Predictions of a model fitted to DFT for possibly hypothetical materials (not simulated directly).

When the (2 1 0) Nb3Ga surface (P4_2/n, no. 86) is calculated with ML-r2SCAN+rVV10, the work function is 4.1 eV.
We ran ML-r2SCAN+U on Mn2V8Fe3P3O36 (P3m1) and found that its mean electron mass is 9 electron masses.
When Ti7VAl24 (P4/mmm, no. 123) is calculated with ML-r2SCAN, the estimated band gap is 0.0 eV.
When MgZnSe2 (Cm, no. 8) is calculated with ML-HSE06, the electronic permittivity is 5.0.
We ran ML-r2SCAN on CsK3As2O5 (Cmmm, no. 65) (remark: without LO-TO splitting) and found that its top optical phonon is 812 cm⁻¹.
We ran ML-r2SCAN on the TiTe–AlGaSb2(001) interface and found that its interface energy is 0.4 J/m².
When HfTi2Ir3 (P4/mmm, no. 123) is calculated with ML-r2SCAN, the estimated band gap is 0.0 eV.
When Fm-3m SrTe(100) on Fm-3m Cu(100), fit 4 is calculated with ML-r2SCAN+rVV10 (remark: this method failed a lab check), the work of separation is 1.1 J/m².
We ran ML-r2SCAN on CaFe16Ge2C6 (Ibam, no. 72) and found that its resistivity at 300 K is 107 μΩ cm.
We ran ML-r2SCAN on melt-quenched amorphous Ni–Hf–B (74 at.% Ni, 13 at.% Hf and 13 at.% B) (remark: a learned potential made the glass) and found that its density is 10.1 g/cm³.
We ran ML-HSE06 with spin–orbit coupling on Al0.0625Ga0.9375As0.4375Sb0.5625/Hg0.125Zn0.3125Mg0.5625S0.125Se0.875 (substrate: GaAs0.375P0.625(001)) (remark: this method failed a lab check) and found that its electron barrier from the first layer into the second is -0.1 eV.
We ran ML-r2SCAN+rVV10 on D019 Ti3Al(10-10) grown on cubic HoTe(100) (remark: this method failed a lab check) and found that its work of separation is 2.0 J/m².